Bi₂Se₂S (space group R3̄m, No. 166) by ML-r2SCAN+rVV10 and r2SCAN → sum of IR intensities 3421 km/mol
CsW2O2Cl7 (space group C2/c) by ML-r2SCAN+U+rVV10 and HSE06 → sum of IR intensities 2583 km/mol
Na₂SnF₆ (space group P321, No. 150) by ML-DFT-r2SCAN → sum of IR intensities 1557 km/mol
Dy₂O₂S (space group P3̄m1, No. 164) by ML-DFT-r2SCAN → sum of IR intensities 3614 km/mol